Surrogate-model predictions (not simulated directly)

compound; symmetry; method; predicted least direct gap [eV]
SnAuYS₃; Pnma, #62; ML-r2SCAN+D4; 1.10
SrSO4; I41/amd; ML-DFT (r2SCAN); 6.79